Learned estimates of DFT results for real and hypothetical materials.

ML-r2SCAN+U run on SrCo2F6 (Pc) finished: hole effective mass along [001] = 23.1 m_e
ML-r2SCAN+U+rVV10 run on BaSc3Co3NiO12 (R32) finished: energy of the lowest non-ferromagnetic order relative to the ferromagnetic state = -3 meV per magnetic atom
ML-r2SCAN meta-GGA run on Nd2Pd12Si7 (P-6) finished: Poisson coefficient = 0.354
ML-r2SCAN meta-GGA run on ZrRhPtIn (F-43m) finished: ε2^inter(2 eV) = 10.1